Estimates from a network trained on simulations for possibly hypothetical materials (not first-principles results):

## Cu2F8H16N2O10W28 (No. 2)
ML-r²SCAN+rVV10 results
bulk over shear modulus: 2.08

## Al4Co25 (No. 217)
ML-DFT-r2SCAN results
bulk over shear modulus: 3.15

## O3Sm10Sn4 (No. 139)
ML-DFT-r2SCAN results
bulk over shear modulus: 1.87

## Ge2SbSc6Te3 (No. 12)
ML-DFT-r2SCAN results
bulk over shear modulus: 1.55

## Co4Pd2YZn15 (No. 87)
ML-DFT-r2SCAN results
bulk over shear modulus: 2.50

## Cd3F14Hf2 (No. 164)
ML-DFT-r2SCAN results
bulk over shear modulus: 2.92

## GaLa3NiS7 (No. 173)
ML-DFT-r2SCAN results
bulk over shear modulus: 2.06

## La2MgInCo5 (Cmcm)
ML-DFT-r2SCAN results
bulk over shear modulus: 2.48

## Ca4Nb3SbAs3PO24 (P1)
ML-DFT-r2SCAN results
bulk over shear modulus: 1.97

## Co2FPr2 (No. 71)
ML-DFT-r2SCAN results
bulk over shear modulus: 2.85

## Eu3Ga10Si10Sr2 (No. 139)
ML-DFT-r2SCAN results
bulk over shear modulus: 1.82

## K2Ti(NH2)6 (R-3c)
ML-DFT-r2SCAN results
bulk over shear modulus: 2.02

## InMg6Ni (No. 119)
ML-DFT-r2SCAN results
bulk over shear modulus: 2.01

## ordered Hf0.5Ti0.5ZnCoRh (No. 12)
ML-DFT-r2SCAN results
bulk over shear modulus: 2.56

## Au3ClErO8Se2 (No. 59)
ML-DFT-r2SCAN results
bulk over shear modulus: 3.05

## CaMnS4Si (No. 4)
ML-DFT-r2SCAN results
bulk over shear modulus: 2.02

## AuBa2RuSnZn2 (No. 123)
ML-DFT-r2SCAN results
bulk over shear modulus: 2.03

## H7K2NO9Si6Te (No. 4)
ML-r²SCAN+rVV10 results
bulk over shear modulus: 1.64

## CaNiSc (No. 74)
ML-DFT-r2SCAN results
bulk over shear modulus: 2.49

## BiHf2PdPt7Sr (No. 10)
ML-DFT-r2SCAN results
bulk over shear modulus: 2.71

## Na3YF6 (trisodium yttrium hexafluoride) (No. 14)
ML-DFT-r2SCAN results
bulk over shear modulus: 2.10

## O2Sc6Sr3 (No. 139)
ML-DFT-r2SCAN results
bulk over shear modulus: 1.71

## Al5Mn3 (No. 1)
ML-DFT-r2SCAN results
bulk over shear modulus: 1.31

## Lu15ScS24 (C2)
ML-DFT-r2SCAN results
bulk over shear modulus: 1.99